Estimates for ideal, clean interfaces

Crystal & Functional & W$_{sep}$ [J/m²] \\
\hline
FeCo(110) [Pm$\bar{3}$m]/ruthenium(10$\bar{1}$1) [P6$_3$/mmc] junction & estimated r2SCAN+rVV10 & 5.01 \\